Surrogate-model predictions for possibly hypothetical materials

ML-r2SCAN+U run on triclinic NaLiCu4GeO8 (P-1, no. 2) finished: K0 = 88 GPa
ML-r²SCAN run on trigonal InBO2 (P-3m1, no. 164) finished: K0 = 26.8 GPa
ML-r²SCAN run on tetragonal HoNi6Pd3Se3S4 (I-4m2, no. 119) finished: K0 = 109 GPa
ML-r²SCAN run on tetragonal Pt4CZn2 (I4/m, no. 87) finished: K0 = 209 GPa